# Surrogate-model predictions for known or invented materials

We ran ML-DFT-r2SCAN on an amorphous SiO₂/HfO₂ gate stack with 75% Sc–25% Nd oxide dipole layer (remark: a learned potential made the glass; this method failed a lab check; the HfO2 is largely crystalline) and found that its V_t shift is -0.256 V. When the (001) surface of IrPt in P4/nmm is calculated with an ML model of the study of adsorption in HSE06+D4 (starting from r2SCAN's structures), the adsorption energy ΔE_N calculated with HSE06+D4 is 0.56 eV. We ran ML-DFT-r2SCAN on the dilute limit of Ca doping in Pt in I4₁/amd and found that its heat of solution with respect to the pure elemental solute is -2.28 eV. When Ca2InAlO5 in Cmc21 is calculated with ML-r2SCAN+rVV10, the hole effective mass is 3.5 m₀. When FrNa₂PS₄ in I-42m is calculated with ML-r2SCAN+rVV10, the formation enthalpy is -1.09 eV/atom. When Al₇LuO₁₂ in C2/c is calculated with an ML model of an optimally tuned hybrid with spin-orbit coupling, the predicted VBM–CBM gap is 7.97 eV. We ran ML-DFT-PBEsol on Cr₂In₃B₄O₅ in P-1 and found that its resistivity ρ at 300 K is 40.8 μΩ-cm. When Ca₃Pd₄Ga₄ in I-43m is calculated with ML-DFT-r2SCAN, the plasma energy ħω_p is 3.13 eV.